Neural-network predictions for possibly hypothetical materials (not simulated directly).

When Bi3Fe5O12 (space group Ia-3d) is calculated with ML-r2SCAN+U, the largest spin moment within a sphere is 3.86 μB.
We ran ML-r2SCAN+U on Mo2VO3(PO4) (space group Cm, monoclinic) and found that its largest spin moment within a sphere is 1.59 μB.
We ran ML-r2SCAN on CaCuTi(AsO4)3 (space group R3c, rhombohedral) and found that its largest spin moment within a sphere is 1.10 μB.
We ran ML-r2SCAN on Mn2S3Si (space group Ibca, orthorhombic) and found that its largest spin moment within a sphere is 4.18 μB.
When ordered Al1.5Ga1.5FeCuPt (space group P4/mmm, tetragonal) is calculated with ML-r2SCAN, the largest spin moment within a sphere is 1.96 μB.
When FeB2Se4 (space group I-4) is calculated with ML-r2SCAN, the largest spin moment within a sphere is 3.18 μB.
We ran ML-r2SCAN on NiMnIr2 (space group Pmm2, orthorhombic) and found that its largest spin moment within a sphere is 3.44 μB.
We ran ML-r2SCAN+U on Ra2CrTaO6 (space group Fm-3m, cubic) and found that its largest spin moment within a sphere is 2.49 μB.